Properties predicted by machine learning for materials that may not exist (not calculations).

According to ML-hybrid DFT (HSE06), Lu3UReO10 in #8 has a predicted E_g of 1.6 eV.
According to ML-r²SCAN with HSE06's shift, amorphous Si15.1Ta13.7Y6.3O46N18.8 (remark: a learned potential made the glass; this method failed a lab check) has a predicted optical band gap (Tauc) of 3.9 eV.